## B36Nb13Ta51 metallic glass
ML-r2SCAN results
remark: a learned potential made the glass
formation energy: -0.28 eV/atom

## cubic W in Pm-3n, isolated Hf solute atom
ML-r2SCAN results
heat of solution from its element: 0.24 eV

## Si10H10F6N2Ti in Ibam
ML-r²SCAN+rVV10 results
hole mass: 1.97 m_e

## amorphous Mg37Sb23Se40
ML-r²SCAN+rVV10 results
remark: a learned potential made the glass
Young's modulus: 41.4 GPa

## Al3Cd/a-Al2O3
ML-r2SCAN results
remark: a learned potential made the glass
unrelaxed work of separation: 1.42 J/m²

## rhombohedral Ge6NbO12 in R-3, (0001)-oriented surface
ML-r2SCAN results
surface energy: 0.12 J/m²

## Mg9Zn2HgO12 in P21/c, at 300 K
ML-r2SCAN results
isotopically pure lattice thermal conductivity: 6.9 W/(m K)

## tetragonal Pd9Ir4Ni3Fe16 in P4/mmm
ML-r²SCAN, quasi-harmonic to first order results
mean linear thermal expansion at 300 K by r2SCAN: 11.0 10⁻⁶/K

## hexagonal ZrSc6Y in P-6m2, (11-20)-oriented surface
ML-r2SCAN results
surface energy: 1.27 J/m²

## trigonal Cr2Na3H9 in P-3m1
ML-r2SCAN results
predicted band gap: 3.09 eV

## orthorhombic Y2Sr3P4 in Pnnm, neutral P vacancy (VP), phosphorus chemical potential at its upper limit
ML-r²SCAN+rVV10 results
formation energy: 3.58 eV

## rhombohedral Pt4HfCa3 in R-3m
ML-r2SCAN results
predicted band gap: 0.00 eV

## a-Al0.51Mg0.22Ta0.16Si0.11O1.605
ML-r2SCAN results
remark: a learned potential made the glass
formation energy: -3.04 eV/atom

## AgTiVO5 in P-1
ML-PBEsol+U results
static dielectric constant: 29.3

## monoclinic YMn3SiSn3 in P2_1/m
ML-r2SCAN results
bulk modulus: 66 GPa

## TlAg6V5F36 in C2/m
ML-r2SCAN results
predicted band gap: 0.05 eV

## a-La0.33Nb0.3W0.25Ti0.12O2.235
ML-r²SCAN+rVV10 results
remark: a learned potential made the glass
Young's modulus: 61 GPa

## Ta2C(0001) on top of AgCl(110)
ML-r²SCAN+rVV10 results
remark: this method failed a lab check
work of separation: 2.67 J/m²

## B7Co64Si29 metallic glass
ML-r2SCAN results
remark: a learned potential made the glass
density: 7.33 g/cm³

## SrGa2Bi2O7 in R32, (01-12) surface, from the bulk band edges
ML-HSE06 results
ionization energy: 6.77 eV

## NbN(100) contact to monolayer antimonene
ML-r²SCAN+rVV10 results
unrelaxed work of separation: 1.39 J/m²

## tetragonal BeSe2 in P-42_1m
ML-r²SCAN+rVV10 results
bulk modulus: 44.9 GPa

## monoclinic K2Co(CO3)2·4H2O in P2_1/c
ML-r²SCAN+U+rVV10 and HSE06 results
electronic permittivity: 2.31

## tetragonal PrOCl in P4/nmm, H in an interstitial position (H_i)
an ML model of the study of a defect (r²SCAN+rVV10, against HSE06's band edges) results
remark: further charges may be stable
defect's formation energy in mid-gap, under the growth that favours it: 1.44 eV